Surrogate-model predictions

Crystal	Theory	Remark	Work of separation [J/m2]
hexagonal NbSi2(10-11) on α-Pt2Si(101)	surrogate r²SCAN+rVV10	-	2.97
monoclinic ZrSe3(001) on SiO2(110) [I-42d]	surrogate r²SCAN+rVV10	-	0.26
P63/mmc Ru(10-11) on I-42d CuGaSe2(101)	surrogate r²SCAN+rVV10	this method failed a lab check: work of separation	2.32
Heusler Co2FeSi(110) on orthorhombic CsPbBr3(010)	surrogate r²SCAN+rVV10	this method failed a lab check: work of separation	1
TaC(110) (rock salt type)/In(101) interface	surrogate r²SCAN+rVV10	this method has passed no lab check, and failed one on pairs that react	2.52
cubic Ca(111) on cubic NdB6(111)	surrogate r²SCAN+rVV10	-	1.5
cubic Ca3SnO(100) on cubic OsSi(100)	surrogate r²SCAN+rVV10	-	2.03
β-W(111) on trigonal Li2CeN2(0001)	surrogate r²SCAN+rVV10	this method failed a lab check: work of separation	2.79
P63/mmc PdTe(10-11) on P63mc CdS(10-10)	surrogate r²SCAN+rVV10	this method failed a lab check: work of separation	0.73
P42/n Zr3Si(100) on Ibam SiS2(110)	surrogate r²SCAN+rVV10	this method failed a lab check: work of separation	2.05
tetragonal TiAl3(112) on cubic MgS(100)	surrogate r²SCAN+rVV10	this method failed a lab check: work of separation	0.93
bcc W(111) on anti-ThCr2Si2-type Gd2BiO2(103)	surrogate r²SCAN+rVV10	-	2.62
P21/m Nb2Se3(10-1) on Fm-3m Al(100)	surrogate r²SCAN+rVV10	-	0.74
orthorhombic BaPdS2(110) on hexagonal AlN(0001)A	surrogate r²SCAN+rVV10	-	1
Cmcm BaPd(010) on I-42d AgGaS2(110)	surrogate r²SCAN+rVV10	this method failed a lab check: work of separation	1.17
cubic VH2(110) on orthorhombic LaYO3(100)	surrogate r²SCAN+rVV10	this method failed a lab check: work of separation	1.82
Ta2Si(112) (CuAl2 type)/Fe(110) interface	surrogate r²SCAN+rVV10	this method has passed no lab check, and failed one on pairs that react	4.38
hexagonal LaZn5(10-10) on hexagonal AuSn(10-10)	surrogate r²SCAN+rVV10	-	2.24
rock-salt KF(100) on monoclinic In2Ge2O7(010)	surrogate r²SCAN+rVV10	-	0.75
I4/mmm TiAl3(101) on P2/c ZnWO4(010)	surrogate r²SCAN+rVV10	this method failed a lab check: work of separation	1.85
cubic LaNi2(100) on bcc K(100)	surrogate r²SCAN+rVV10	-	0.75
monoclinic TaSb2(001) on orthorhombic FeAl6(100)	surrogate r²SCAN+rVV10	-	2.56
Fm-3m Rh(100) on Fm-3m CdF2(111)	surrogate r²SCAN+rVV10	this method failed a lab check: work of separation	0.93
P42/mnm CrO2(101) on I-42d CuBSe2(101)	surrogate r²SCAN+rVV10	this method failed a lab check: work of separation	1.1
R32 Ni3Se2(10-11) on Pnma Ir3Si4(100)	surrogate r²SCAN+rVV10	-	1.79
Pm-3m Ni3Ge(111) on F-43m GaSb(110)	surrogate r²SCAN+rVV10	this method failed a lab check: work of separation	1.79
Pnma Pt2Ge3(201) on P4132 Ta3Al2C(100)	surrogate r²SCAN+rVV10	-	3.34
tetragonal LiOH(001) on rhombohedral NaYS2(10-14)	surrogate r²SCAN+rVV10	-	0.51
GaPO4(01−12) (berlinite type)/Al(111) interface	surrogate r²SCAN+rVV10	this method failed a lab check: a work of adhesion's change between two substrates	1.35
orthorhombic YSi(010) on orthorhombic SrH2(100)	surrogate r²SCAN+rVV10	this method failed a lab check: work of separation	1.13
cubic SrTl(111) on CsCl-type TbZn(110)	surrogate r²SCAN+rVV10	-	1.59
cubic SrTl(110) on hexagonal NbN(10-11)	surrogate r²SCAN+rVV10	-	2.05